{"formula": "GaAs0.375Sb0.625/In0.3125Al0.1875Ga0.5P on GaAs(001)", "xc": "ML-HSE06+SOC", "remark": "this method failed a lab check", "electron barrier from the first layer into the second [eV]": 0.05}
{"formula": "In0.5Al0.125Ga0.375P/Al0.5Ga0.5As0.25Sb0.75 on a (110) InP substrate", "xc": "ML-HSE06+SOC", "remark": "this method failed a lab check", "electron barrier from the first layer into the second [eV]": 0.46}
{"formula": "Ga0.5Al0.5As/GaAs0.3125P0.5Sb0.1875 on a (001) AlP substrate", "xc": "ML-HSE06+SOC", "remark": "this method failed a lab check", "electron barrier from the first layer into the second [eV]": 0.10}
{"formula": "Sn0.0625Ge0.9375/Ge0.25Si0.75 on a (001) Si0.75Ge0.25 substrate", "xc": "ML-HSE06+SOC", "remark": "this method failed a lab check", "electron barrier from the first layer into the second [eV]": -0.30}
{"formula": "MgTe0.5625S0.4375/In0.125Ga0.875As0.75P0.25 on a (001) In0.25Ga0.75Sb substrate", "xc": "ML-HSE06+SOC", "remark": "this method failed a lab check", "electron barrier from the first layer into the second [eV]": -1.36}
{"formula": "InP0.0625As0.9375/In0.3125Ga0.6875As0.9375Sb0.0625 on a (001) InP substrate", "xc": "ML-HSE06+SOC", "remark": "this method failed a lab check", "electron barrier from the first layer into the second [eV]": 0.16}
{"formula": "AlSb0.25As0.75/GaAs on a (110) GaAs substrate", "xc": "ML-HSE06+SOC", "remark": "this method failed a lab check", "electron barrier from the first layer into the second [eV]": 0.09}
{"formula": "InP/AlSb0.25As0.75 on a (001) InP substrate", "xc": "ML-HSE06+SOC", "remark": "this method failed a lab check", "electron barrier from the first layer into the second [eV]": 0.43}
{"formula": "AlSb/In0.25Al0.75As0.75P0.25 on a (001) In0.25Ga0.75As substrate", "xc": "ML-HSE06+SOC", "remark": "this method failed a lab check", "electron barrier from the first layer into the second [eV]": 0.05}
{"formula": "Al0.1875In0.8125P/Ga0.375In0.625As on a (110) InP substrate", "xc": "ML-HSE06+SOC", "remark": "this method failed a lab check", "electron barrier from the first layer into the second [eV]": -0.52}
{"formula": "ZnSe/Ge0.90625Si0.09375 on a (001) GaAs substrate", "xc": "ML-HSE06+SOC", "remark": "this method failed a lab check", "electron barrier from the first layer into the second [eV]": -0.05}
{"formula": "In0.125Al0.875As0.4375Sb0.5625/GaAs on a (110) InP substrate", "xc": "ML-HSE06+SOC", "remark": "this method failed a lab check", "electron barrier from the first layer into the second [eV]": -0.73}
{"formula": "Mg0.375Cd0.625Te/CdTe0.9375Se0.0625 on a (001) CdTe substrate", "xc": "ML-HSE06+SOC", "remark": "this method failed a lab check", "electron barrier from the first layer into the second [eV]": -0.43}
{"formula": "Al0.75In0.25As/Al0.6875Ga0.3125As0.625Sb0.375 on a (001) GaAs substrate", "xc": "ML-HSE06+SOC", "remark": "this method failed a lab check", "electron barrier from the first layer into the second [eV]": 0.03}
{"formula": "Al0.5625In0.4375As/Mg0.75Cd0.25S on a (001) GaAs substrate", "xc": "ML-HSE06+SOC", "remark": "this method failed a lab check", "electron barrier from the first layer into the second [eV]": -0.08}
{"formula": "Ge/In0.3125Ga0.6875As on InP(110)", "xc": "ML-HSE06+SOC", "remark": "this method failed a lab check", "electron barrier from the first layer into the second [eV]": 0.01}
{"formula": "In0.25Al0.3125Ga0.4375N/Ga0.625Al0.375N on a (0001) GaN substrate", "xc": "ML-HSE06+SOC", "remark": "this method failed a lab check", "electron barrier from the first layer into the second [eV]": 0.75}
{"formula": "Mg0.5Hg0.5S/Al0.875In0.125As on a (001) In0.625Ga0.375As substrate", "xc": "ML-HSE06+SOC", "remark": "this method failed a lab check", "electron barrier from the first layer into the second [eV]": 0.80}
{"formula": "Hg0.6875Zn0.3125S0.6875Te0.3125/Al0.0625Ga0.9375P0.625Sb0.375 on a (001) InP substrate", "xc": "ML-HSE06+SOC", "remark": "this method failed a lab check", "electron barrier from the first layer into the second [eV]": 0.98}
{"formula": "Zn0.375Hg0.625Te/Hg0.6875Cd0.3125S0.125Se0.0625Te0.8125 on a (001) Cd0.125Mg0.875Te substrate", "xc": "ML-HSE06+SOC", "remark": "this method failed a lab check", "electron barrier from the first layer into the second [eV]": -0.34}
{"formula": "In0.25Ga0.75As0.6875Sb0.3125/In0.0625Al0.4375Ga0.5As0.5Sb0.5 on a (001) In0.125Al0.875Sb substrate", "xc": "ML-HSE06+SOC", "remark": "this method failed a lab check", "electron barrier from the first layer into the second [eV]": 0.64}
{"formula": "Ge0.96875Sn0.03125/Si0.4375Ge0.5625 on GaAs(001)", "xc": "ML-HSE06+SOC", "remark": "this method failed a lab check", "electron barrier from the first layer into the second [eV]": -0.17}
{"formula": "In0.25Ga0.75As0.25Sb0.75/In0.0625Al0.9375As0.625Sb0.375 on a (001) InP substrate", "xc": "ML-HSE06+SOC", "remark": "this method failed a lab check", "electron barrier from the first layer into the second [eV]": 0.32}
{"formula": "In0.75Al0.25As/In0.625Al0.375As0.75Sb0.25 on InAs0.4375P0.5625(001)", "xc": "ML-HSE06+SOC", "remark": "this method failed a lab check", "electron barrier from the first layer into the second [eV]": 0.22}
{"formula": "Cd0.1875Zn0.8125Se/Mg0.6875Cd0.3125S on a (001) GaAs substrate", "xc": "ML-HSE06+SOC", "remark": "this method failed a lab check", "electron barrier from the first layer into the second [eV]": 0.24}
{"formula": "In0.75Ga0.25As0.4375P0.5625/AlAs0.3125P0.0625Sb0.625 on Al0.5Ga0.5Sb(001)", "xc": "ML-HSE06+SOC", "remark": "this method failed a lab check", "electron barrier from the first layer into the second [eV]": 0.83}
{"formula": "GaAs/AlP0.875As0.125 on a (001) Si0.375Ge0.625 substrate", "xc": "ML-HSE06+SOC", "remark": "this method failed a lab check", "electron barrier from the first layer into the second [eV]": -0.36}
{"formula": "Ga0.125In0.875As/Al0.5In0.5As on a (001) In0.25Al0.75Sb substrate", "xc": "ML-HSE06+SOC", "remark": "this method failed a lab check", "electron barrier from the first layer into the second [eV]": 0.61}
{"formula": "In0.1875Al0.8125As/In0.8125Ga0.1875As0.6875P0.3125 on In0.1875Al0.8125P(001)", "xc": "ML-HSE06+SOC", "remark": "this method failed a lab check", "electron barrier from the first layer into the second [eV]": -0.38}
{"formula": "Hg0.5Zn0.5S0.625Te0.375/Zn0.4375Cd0.1875Mg0.375S0.375Se0.625 on a (001) InAs substrate", "xc": "ML-HSE06+SOC", "remark": "this method failed a lab check", "electron barrier from the first layer into the second [eV]": 0.87}
{"formula": "In0.1875Ga0.8125As0.25Sb0.75/AlSb0.875As0.125 on a (001) InP substrate", "xc": "ML-HSE06+SOC", "remark": "this method failed a lab check", "electron barrier from the first layer into the second [eV]": 0.29}
{"formula": "Zn0.4375Cd0.5625Se/Si0.46875Ge0.53125 on GaAs(110)", "xc": "ML-HSE06+SOC", "remark": "this method failed a lab check", "electron barrier from the first layer into the second [eV]": 0.24}